Values estimated by a neural network for known or invented materials (not calculations).

Tl2Li2MnO6 (No. 12) by ML-HSE → predicted band gap E_g 2.43 eV
Ca7CdGe16S40 (No. 1) by ML-HSE → predicted band gap E_g 2.97 eV
MgAl3GaRh4O13 (No. 74) by ML-HSE → predicted band gap E_g 3.12 eV
Pa3V3Se8 (Pmma) by ML-QSGW → predicted band gap E_g 0.78 eV
CsTlRhF6 (No. 156) by ML-HSE → predicted band gap E_g 1.59 eV
Ba3RaRe4F36 (No. 1) by ML-HSE → predicted band gap E_g 3.98 eV
Mg5Mn2Fe8Ga6S28 (No. 1) by ML-HSE → predicted band gap E_g 2.00 eV
Ba2Ge2Te5 (No. 33) by ML-HSE → predicted band gap E_g 1.36 eV
BaWO4 (I41/amd) by ML-DD-r²SCANH with spin-orbit coupling → predicted band gap E_g 8.01 eV
Y27PN26 (Fm-3m) by ML-DD-r²SCANH with spin-orbit coupling → predicted band gap E_g 0.93 eV
SrMg3O4 (No. 31) by ML-HSEsol → predicted band gap E_g 4.58 eV
VRu4Pt3Rh5 (No. 60) by ML-HSE → predicted band gap E_g 0.00 eV
Am3NdO6 (No. 148) by ML-HSE (remark: 4f levels left out) → predicted band gap E_g 2.33 eV
Sc24GdAs7Se48 (No. 1) by ML-HSE → predicted band gap E_g 1.58 eV
Na2MgCl4 (No. 227) by ML-HSE → predicted band gap E_g 6.44 eV
Cs2AgBaLa6 (No. 70) by ML-HSE → predicted band gap E_g 0.00 eV
Rb3AlF6 (No. 14) by ML-G0W0 with spin-orbit coupling → predicted band gap E_g 10.97 eV
AgGe2BO6 (No. 15) by ML-HSE → predicted band gap E_g 3.42 eV
Sr5Ga6O14 (Cmc21) by ML-GW (G0W0 from r²SCAN) → predicted band gap E_g 5.55 eV
Rb2Sr2US6 (P-1) by ML-HSE → predicted band gap E_g 2.27 eV
CrSe4P4 (P1) by ML-HSE → predicted band gap E_g 1.47 eV
PtOF2 (Pca21) by ML-HSE → predicted band gap E_g 2.35 eV
AgZn(SeO4)2 (No. 1) by ML-HSE → predicted band gap E_g 1.99 eV
Cu3MoN4 (No. 13) by ML-HSE → predicted band gap E_g 0.08 eV
TmOsO4Br (P-1) by ML-HSE (remark: 4f levels left out) → predicted band gap E_g 1.79 eV
ZnZr(PO4)2 (No. 119) by ML-GW (G0W0 from r²SCAN) → predicted band gap E_g 7.30 eV
Rb6GdHf3ScS18 (No. 164) by an ML model of an optimally tuned hybrid with spin-orbit coupling → predicted band gap E_g 3.02 eV
Sr2Pr2NiSO8 (No. 38) by ML-HSE (remark: 4f levels left out) → predicted band gap E_g 3.14 eV
K2Ge4O9 (No. 176) by ML-HSE → predicted band gap E_g 5.01 eV
Sr4Y2ZrTlS12 (I-4) by ML-HSE → predicted band gap E_g 0.00 eV
Sr2In2O5 (C2/m) by ML-HSE → predicted band gap E_g 3.01 eV
Li5Al7O13 (No. 146) by ML-HSE → predicted band gap E_g 6.22 eV